README: all listed values are machine-learned estimates of what the stated method would give and should not be cited as calculations or measurements. Some random noise has been added.

When a defect pair in diamond with a substitutional Hf atom next to Ba at a site normally held by C is treated with ML-predicted HSE06, the complex binding energy (sum of the two neutral formation energies minus that of the neutral pair) is 2.4 eV.
The pairing energy (isolated neutral defects minus neutral pair, positive if bound) for a complex of Be on the Te sublattice and a single Zn adatom at nearest-neighbour separation in monolayer MoTe2, according to ML-predicted HSE06, is about 1.9 eV.
For reference, the ML-predicted HSE06 binding energy (drop in energy from two distant neutral defects to one neutral pair) for interstitial B immediately neighbouring a single Ti atom replacing Al in Al2O3 (R-3c) is 2.10 eV.
Note on the nearest-neighbour pair of one H atom in place of a host S atom and the Na-on-Mo substitution in monolayer MoS2: pairing energy (isolated neutral defects minus neutral pair, positive if bound) with ML-predicted HSE06 is 1.7 eV.
The value we adopt for the ML-predicted HSE06 pair stabilization energy (energy saved by combining two neutral defects into a neutral complex) of an interstitial C atom paired with the F_i defect at nearest-neighbour distance in bulk 2H-MoS2 is 0.8 eV.
The ML-predicted HSE06 pairing energy (isolated neutral defects minus neutral pair, positive if bound) for a defect pair in monoclinic ZrO2 with the Sb_O substitutional defect next to an interstitial S atom is about 2.76 eV.
The pair binding energy (neutral charge states, negative if unbound) for a complex of the Co_Mo substitutional defect and a single Re atom replacing Mo at nearest-neighbour separation in bulk 2H-MoS2, according to ML-predicted HSE06, is 0.2 eV.
Question: For the 1NN complex of the Ni_Zn substitutional defect with Ba substituting for Zn in ZnO (P63mc), what is the association energy (energy released on pairing, with all species neutral) in ML-predicted HSE06? Answer: about 1.0 eV.
